Pt₂Ir₃Bi₄ (C2/m)
functional: ML-r²SCAN
daylight through a 10 nm film: 20.6 %

Na6Ag6ClF23 (Cm)
functional: ML-r²SCAN
vibrational free energy (600 K): -115 meV/atom

magnesium silicon nitride (MgSiN₂) (I4̄m2), at 300 K
functional: ML-r²SCAN
four phonon percent of heat carrying phonons scattering: 2.76

HfRh₆Si₄ (P6̄m2)
functional: ML-r²SCAN
interband ε2 (0.75 eV): 32.8

Mg₃Ni₁₄HgAs₆ (R3̄m)
functional: ML-r²SCAN
reflectance (550 nm): 50.5 %

InGeSe₃ (P3̄1m), at 300 K
functional: ML-r2SCAN+rVV10
tunnelling percent of conductivity: 3.9

Cu₄GeP₈ (I4₁/a), at 300 K
functional: ML-r2SCAN+rVV10
lattice thermal diffusivity: 0.67 mm²/s

La₂ZrTe₅ (Pnma)
functional: ML-r²SCAN
electron polaron binding: 16 meV

SmTc2Ge2 (I4/mmm)
functional: ML-r²SCAN
elastic constant (C13): 108 GPa

Y3Ti24Zn4Ni (P-42m)
functional: ML-r²SCAN
reflectance (550 nm): 55.8 %

cadmium metaarsenate (CdAs₂O₆) (P2₁2₁2₁)
functional: ML-r²SCAN
distance to the next conduction band: 1.86 eV

TbSnTe₂ (P4/nmm)
functional: ML-r²SCAN
permittivity at 633 nm (ε1): 6.4

Ba₂IrGe (R3m)
functional: ML-r2SCAN+rVV10
daylight through a 10 nm film: 42.5 %

Eu(CH₃)(BH₄)₂ (P2₁/m)
functional: ML-r²SCAN
net moment: 0.534 μB per atom

TiMnO₄ (I4₁md)
functional: ML-r2SCAN+U shifted to the HSE06 gap
estimated onset above band gap: 0.522 eV

zinc succinate (ZnH₄C₄O₄) (C2), at 300 K
functional: ML-r²SCAN
isochoric heat capacity: 1.83 MJ/(m³ K)

La₃ZnO (P6₃/m)
functional: ML-r²SCAN
net moment: 0.002 μB per atom

In8Se2Sn (C2/m)
functional: ML-r²SCAN
least unscreened plasma energy over polarisations: 3.85 eV

La₃RhCo₂Sn₃ (P6̄2m)
functional: ML-r²SCAN
Young's modulus: 96 GPa

amorphous Cu88Al12 oxide
functional: ML-r2SCAN with HSE06's shift
remark: a learned potential made the glass; this method failed a lab check
refractive index at 633 nm: 2.087

PSn₂(AsO₄)₃ (R3̄c)
functional: ML-r2SCAN shifted to the HSE06 gap
refractive index at 589 nm: 1.79

Rb₈MgZnF₁₂ (R3̄c)
functional: ML-r2SCAN+U shifted to the HSE06 gap
Abbe number: 95

CsBrPSe₃ (P2₁/c)
functional: ML-r2SCAN+rVV10
universal anisotropy index: 1.40

Be₂YbAg₅S₆ (C2/m)
functional: ML-r²SCAN
estimated band gap with spin-orbit coupling: 0.06 eV